Machine-learning estimates, not calculations

Compound  Method  Remark  Work of separation W_sep [J/m^2]
Hf2Ge(112) (I4/mcm) with an ErMg(100) (Pm-3m) overlayer  ML-predicted r2SCAN+rVV10  -  2.8
platinum(II) sulfide (101) (P42/mmc) with an YAg(110) (Pm-3m) overlayer  ML-predicted r2SCAN+rVV10  this method failed a lab check: work of separation  2.8
InGaSb2(100) (P-4m2) [zincblende (110)] with a zinc telluride (110) (F-43m) overlayer  ML-predicted r2SCAN+rVV10  -  1
manganese antimonide (10-10) (P63/mmc) with a V8N(110) (P42/mnm) overlayer  ML-predicted r2SCAN+rVV10  -  3
titanium diboride (0001) (P6/mmm) with a TiRu(100) (Pm-3m) overlayer  ML-predicted r2SCAN+rVV10  -  6
Zr2N2S(0001) (P63/mmc) with a LiRhO2(0001) (R-3m) overlayer  ML-predicted r2SCAN+rVV10  -  0.8
Fm-3m Pt(100) on P63/mmc PdTe(0001)  ML-predicted r2SCAN+rVV10  -  2.9
Co2MnSi(111) (Fm-3m) with a LuRh2(111) (Fd-3m) overlayer  ML-predicted r2SCAN+rVV10  -  4.2
silicon(110) (Fd-3m) with a Cu3Au(110) (Pm-3m) overlayer  ML-predicted r2SCAN+rVV10  this method failed a lab check: work of separation  2.8
titanium monosilicide (210) (Pnma) with a nickel monoboride (111) (Cmcm) overlayer  ML-predicted r2SCAN+rVV10  -  2.9
BaAg5(11-21) (P6/mmm) with a HgIn(01-12) (R-3m) overlayer  ML-predicted r2SCAN+rVV10  -  1.5
Pt3Si(11-1) (C2/m) with a molybdenum monocarbide (10-11) (P-6m2) overlayer  ML-predicted r2SCAN+rVV10  -  3.8